Approximate values from a learned model for materials that may not exist.

ML-r²SCAN+rVV10 run on amorphous Si0.96Te0.04O2 (remark: a learned potential made the glass) finished: modulus of elasticity = 65 GPa
ML-r²SCAN+rVV10 run on amorphous Ba0.7Al0.3O1.15 (remark: a learned potential made the glass) finished: modulus of elasticity = 49 GPa
ML-r²SCAN+rVV10 run on amorphous Si85B15 oxynitride with 51% N (remark: a learned potential made the glass) finished: modulus of elasticity = 149 GPa
ML-r²SCAN+rVV10 run on amorphous Al0.53Si0.39La0.08O1.695 (remark: a learned potential made the glass) finished: modulus of elasticity = 97 GPa
ML-r²SCAN+rVV10 run on amorphous Zn0.14In0.06Se0.25S0.55 (remark: a learned potential made the glass) finished: modulus of elasticity = 20 GPa
ML-r²SCAN+rVV10 run on amorphous Si0.26As0.27Te0.07Se0.4 (remark: a learned potential made the glass) finished: modulus of elasticity = 18 GPa
ML-r²SCAN+rVV10 run on amorphous Hf0.56Sn0.3In0.14O1.93 (remark: a learned potential made the glass) finished: modulus of elasticity = 136 GPa
ML-r²SCAN+rVV10 run on amorphous Ge0.27Si0.18P0.33S0.22 (remark: a learned potential made the glass) finished: modulus of elasticity = 47 GPa
ML-r²SCAN+rVV10 run on amorphous Si–N (62 at.% Si and 38 at.% N, ρ = 2.512 g/cm³) (remark: a learned potential made the glass) finished: modulus of elasticity = 164 GPa
ML-r²SCAN+rVV10 run on amorphous Ge0.18Te0.44Se0.38 (remark: a learned potential made the glass) finished: modulus of elasticity = 17 GPa
ML-r²SCAN+rVV10 run on amorphous lanthanum scandium oxynitride (Sc/(La+Sc) = 0.5, N/(N+O) = 0.22) (remark: a learned potential made the glass) finished: modulus of elasticity = 98 GPa
ML-r²SCAN+rVV10 run on amorphous Ti0.9Hf0.1O2 (remark: a learned potential made the glass) finished: modulus of elasticity = 128 GPa
ML-r2SCAN meta-GGA run on amorphous Ta0.72Cu0.11P0.17 (remark: a learned potential made the glass; the modulus is about 15% above a fully relaxed glass's) finished: modulus of elasticity = 171 GPa
ML-r²SCAN+rVV10 run on amorphous Bi0.73Pb0.27O1.365 (remark: a learned potential made the glass) finished: modulus of elasticity = 32 GPa
ML-r²SCAN+rVV10 run on amorphous Zn0.07Ge0.09Si0.19Te0.65 (remark: a learned potential made the glass) finished: modulus of elasticity = 20 GPa
ML-r²SCAN+rVV10 run on amorphous C53Si47 oxide (remark: a learned potential made the glass) finished: modulus of elasticity = 44 GPa